These calculated values have been blurred a little, so none is exact

formula, space group, system, method, remark, result
α-quartz SiO2, P3221, C on O's site next to C on O's site, approximate HSE, C_O–C_O(-2) has rearranged away from the named sites, E_b for C_O¹⁻ + C_O¹⁻ -> (C_O–C_O)²⁻ (positive if bound) 1.55 eV
beta-Si3N4, P63/m, Mg on Si's site next to interstitial O, approximate HSE, Mg_Si–O_i can rearrange into a lower defect, E_b for Mg_Si¹⁻ + Oᵢ⁰ -> (Mg_Si–Oᵢ)¹⁻ (positive if bound) 0.97 eV